Crystal & Symmetry & Theory & Result \\
\hline
Y3Sc(111) surface & I4/mmm, No. 139 & ML-r²SCAN & surface energy γ 1.07 J/m² \\
CoAu & P-3m1 & ML-r²SCAN & modulus of rigidity (G) 40.7 GPa \\